{"compound": "triclinic C₁₀H₈O₅", "space_group": "P1̄", "system": "neutral vacant C site (Va_{C}), C-rich limit", "method": "ML-DFT (r2SCAN)", "formation energy [eV]": 0.42}